Estimates for ideal, clean interfaces

surrogate r2SCAN+rVV10 run on Fm-3m Co(100) on Pnma SrSnO3(010) (remark: this method failed a lab check: work of separation) finished: W_sep = 2.22 J/m²
surrogate r2SCAN+rVV10 run on film of cubic Au(111) on cubic NaCl(100) (remark: this method failed a lab check: work of separation) finished: W_sep = 0.41 J/m²
surrogate r2SCAN+rVV10 run on film of orthorhombic TaB(010) on monoclinic InNbO4(010) (remark: this method failed a lab check: work of separation) finished: W_sep = 3.29 J/m²
surrogate r2SCAN+rVV10 run on film of hexagonal Sr(0001) on trigonal Sb2Te(0001) finished: W_sep = 1.55 J/m²
surrogate r2SCAN+rVV10 run on Cmcm ZrSi2(010) on P-3m1 Ni2In3(0001) finished: W_sep = 2.61 J/m²
surrogate r2SCAN+rVV10 run on film of cubic TbHg(110) on cubic LaAlO3(110) (remark: this method failed a lab check: work of separation) finished: W_sep = 1.96 J/m²
surrogate r2SCAN+rVV10 run on film of cubic AgBr(100) on cubic BN(100) finished: W_sep = 0.65 J/m²
surrogate r2SCAN+rVV10 run on film of tetragonal MnIr(112) on tetragonal Pd4Se(100) finished: W_sep = 3.97 J/m²